Machine-learning estimates, not calculations

Calculations on a hexagonal Mo2GaC (10-12)/tetragonal ZnF2 (100) junction with ML-predicted r2SCAN+rVV10 (remark: this method failed a lab check: work of separation) yield a work of separation W_sep of 1.17 J m⁻². Calculations on a face-centered cubic Ag (110)/cubic Ca (100) junction with ML-predicted r2SCAN+rVV10 yield a work of separation W_sep of 1.76 J m⁻². Calculations on an orthorhombic PtGe (101)/fcc Pb (111) junction with ML-predicted r2SCAN+rVV10 yield a work of separation W_sep of 1.69 J m⁻². With ML-predicted r2SCAN+rVV10, we obtain for a hexagonal NbN (10-10)/hexagonal Ti (0001) junction a work of separation W_sep of 4.9 J m⁻². With ML-predicted r2SCAN+rVV10, we obtain for a tetragonal Ta2B (101)/hexagonal Zn (10-10) junction a work of separation W_sep of 3.34 J m⁻². With ML-predicted r2SCAN+rVV10, we obtain for P-3m1 TiS2(0001) on Fm-3m SrCl2(111) a work of separation W_sep of 0.22 J m⁻². With ML-predicted r2SCAN+rVV10, we obtain for an orthorhombic HfSi2 (010)/bcc Li (110) junction a work of separation W_sep of 2.36 J m⁻². With ML-predicted r2SCAN+rVV10, we obtain for a tetragonal Sn (100)/hexagonal Ru (10-10) junction a work of separation W_sep of 3.46 J m⁻². Calculations on a tetragonal MnGa (001)/rutile IrO2 (110) junction with ML-predicted r2SCAN+rVV10 yield a work of separation W_sep of 4.23 J m⁻². With ML-predicted r2SCAN+rVV10, we obtain for a fcc Rh (100)/rhombohedral RbNdS2 (10-11) junction (remark: this method failed a lab check: work of separation) a work of separation W_sep of 1.34 J m⁻². With ML-predicted r2SCAN+rVV10, we obtain for a CrB-type NiB (111)/rhombohedral RbLuS2 (10-11) junction (remark: this method failed a lab check: work of separation) a work of separation W_sep of 0.47 J m⁻². Calculations on an α-W (110)/γ′-Cu3Al (021) junction with ML-predicted r2SCAN+rVV10 yield a work of separation W_sep of 4 J m⁻². Calculations on a cubic ScAl3 (110)/orthorhombic Sc2S3 (001) junction with ML-predicted r2SCAN+rVV10 (remark: this method failed a lab check: work of separation) yield a work of separation W_sep of 1.21 J m⁻². Calculations on I4/mcm Mo5Si3(110) on R-3m PtCoO2(0001) with ML-predicted r2SCAN+rVV10 yield a work of separation W_sep of 6.34 J m⁻². Calculations on a rutile IrO2 (100)/hexagonal MoTe2 (0001) junction with ML-predicted r2SCAN+rVV10 (remark: this method failed a lab check: work of separation) yield a work of separation W_sep of 0.48 J m⁻². Calculations on a hexagonal SrAg5 (0001)/hexagonal BaAgSb (0001) junction with ML-predicted r2SCAN+rVV10 (remark: this method failed a lab check: work of separation) yield a work of separation W_sep of 0.66 J m⁻².